# Neural-network predictions

Within ML-r²SCAN, crystalline Ni<sub>3</sub>W/a-Al<sub>2</sub>O<sub>3</sub> (remark: a learned potential made the glass; this method failed a lab check) is found to have an effective work function of 4.5 eV.

Within ML-r²SCAN, BeW on amorphous Al2O3 with 7 O/nm² between them (remark: a learned potential made the glass; this method failed a lab check) is found to have an effective work function of 4.6 eV.